Predictions of a model fitted to DFT for known or invented materials (not calculations)

With ML-r2SCAN+rVV10, we obtain for NbNTe (Pmmn) a vibrational free energy F_vib at T = 600 K of -104 meV atom⁻¹.